Approximate values: calculated results with some random noise added.

Entry for interstitial Sb (Sb_i) diffusion in α-quartz germanium dioxide (q = +3): approximate DFT (r2SCAN) [0 0 1] migration barrier = 0.64 eV.
Next is interstitial Ni (Ni_i) diffusion in zinc-blende boron nitride (q = +2, unpaired electrons: 2), where approximate hybrid DFT (HSE06) puts the three-dimensional migration energy at 1.54 eV.
Next is interstitial Zn (Zn_i) diffusion in tetragonal tin monoxide (q = 0), where approximate DFT (r2SCAN) puts the migration barrier in the (0 0 1) plane at 0.32 eV.
For a system consisting of P migration by the interstitial mechanism in YOF (R-3m, rhombohedral, charge +5) (remark: r2SCAN's barrier changed by -0.77 eV from the smaller supercell to the larger, so it may not be converged in the cell's size; In r2SCAN another form that isn't compact lies up to 0.1 eV below the one that the barrier counts from; In r2SCAN the search met a form with two or more host atoms on other elements' sites, 4.0 eV under the path's top; The r2SCAN search in 96 sites also met a path whose top is at only about 1.8 eV; The lowest form's or the saddle's largest moves, in the smaller cell and then in HSE06, add up to over 0.8 Å, so HSE06's value is less sure), the approximate DFT (r2SCAN) migration barrier in the (0 0 1) plane is about 2.6 eV.
The approximate DFT (r2SCAN) prediction for the migration barrier in the (0 0 1) plane of V_O-mediated Cl_O diffusion in hexagonal lanthanum oxide (q = +1) (remark: If the spin changes on the way, to 2 unpaired electrons, the barrier in r2SCAN could be as low as 2.40 eV; If the spin changes on the way, to 2 unpaired electrons, the barrier in HSE06 could be as low as 2.57 eV) is about 2.8 eV.
Turning to interstitial In (In_i) diffusion in fluorite-type calcium fluoride (q = +1) (remark: r2SCAN's barrier changed by -0.34 eV from the smaller supercell to the larger, so it may not be converged in the cell's size), the approximate hybrid DFT (HSE06) three-dimensional migration energy amounts to 1.09 eV.
Applied to V_O-mediated N_O diffusion in polar orthorhombic hafnium oxide (q = -1) (remark: The program warned of excitonic_instability at the lowest form or on the highest hop, so an electronic state may not be the lowest; At the highest saddle the closed shell isn't the lowest electronic state; If the spin changes on the way, to 2 unpaired electrons, the barrier in HSE06 could be as low as 3.03 eV), approximate hybrid DFT (HSE06) gives the [0 0 1] migration barrier as about 3.31 eV.
The three-dimensional migration energy for C migration by the vacancy mechanism in SiO2 (P3221, α-quartz, on O's site, paired with a vacancy of O, charge 0, unpaired electrons: 2) (remark: The r2SCAN search in the smaller supercell gave a path whose top lies 0.2 eV above this path's highest saddle in that same cell), according to approximate hybrid DFT (HSE06), is about 4.2 eV.
Applied to interstitial Mn (Mn_i) diffusion in tetragonal tin monoxide (q = +2, unpaired electrons: 5), approximate DFT (r2SCAN) gives the migration barrier in the (0 0 1) plane as 0.42 eV.
Q: What is the approximate hybrid DFT (HSE06) migration barrier in the (0 0 1) plane for interstitial He (He_i) diffusion in bulk 2H-molybdenum disulfide (q = 0)? A: 0.5 eV.
The predicted [0 0 1] migration barrier for interstitial Al (Al_i) diffusion in α-quartz germanium dioxide (q = +3), using approximate DFT (r2SCAN), is 0.38 eV.
Question: For interstitial Na (Na_i) diffusion in zircon-type hafnium silicate (q = +1), what is the [0 0 1] migration barrier in approximate DFT (r2SCAN)? Answer: 0.60 eV.
Using approximate DFT (r2SCAN), we find that the migration barrier in the (0 0 1) plane for Co migration by the interstitial mechanism in BN (P63/mmc, hexagonal, charge 0, unpaired electrons: 1) is about 0.04 eV.
Approximate DFT (r2SCAN) three-dimensional migration energy for interstitial N (N_i) diffusion in rutile germanium dioxide (q = +1): about 1.11 eV.
Using approximate DFT (r2SCAN), we find that the [0 1 0] migration barrier for interstitial C (C_i) diffusion in β-gallium oxide (q = +4) is 1.25 eV.
If you need the [0 0 1] migration barrier for interstitial Au (Au_i) diffusion in α-quartz silica (q = -1), approximate hybrid DFT (HSE06) gives 0.57 eV.
The approximate DFT (r2SCAN) functional places the migration barrier in the (0 0 1) plane for interstitial La (La_i) diffusion in 4H-silicon carbide (q = +3) at about 2.70 eV.
Using approximate hybrid DFT (HSE06), we find that the [0 0 1] migration barrier for interstitial La (La_i) diffusion in β-silicon nitride (q = +3) is 0.1 eV.
